Ti3Si in contact with amorphous ZrO2
functional: ML-DFT (r2SCAN)
remark: a learned potential made the glass
work per unit area to separate the interface without relaxation: 3.94 J/m²

crystalline AlW on amorphous HfSiO4 with 4.5 O/nm² between them
functional: ML-DFT (r2SCAN)
remark: a learned potential made the glass
work per unit area to separate the interface without relaxation: 1.72 J/m²

W3Ta in contact with amorphous Al2O3
functional: ML-DFT (r2SCAN)
remark: a learned potential made the glass
work per unit area to separate the interface without relaxation: 2.74 J/m²

Ni3Ti on amorphous HfO2 with 2 O/nm² between them
functional: ML-DFT (r2SCAN)
remark: a learned potential made the glass
work per unit area to separate the interface without relaxation: 3.42 J/m²

Pt3V in contact with amorphous ZrO2
functional: ML-DFT (r2SCAN)
remark: a learned potential made the glass
work per unit area to separate the interface without relaxation: 2.20 J/m²

Mn in contact with amorphous HfSiO4
functional: ML-DFT (r2SCAN)
remark: a learned potential made the glass
work per unit area to separate the interface without relaxation: 1.64 J/m²

largely disordered BaNi in contact with amorphous Al2O3
functional: ML-DFT (r2SCAN)
remark: a learned potential made the glass
work per unit area to separate the interface without relaxation: 2.48 J/m²

crystalline Al3HfN4 in contact with amorphous Al2O3
functional: ML-DFT (r2SCAN)
remark: a learned potential made the glass
work per unit area to separate the interface without relaxation: 2.44 J/m²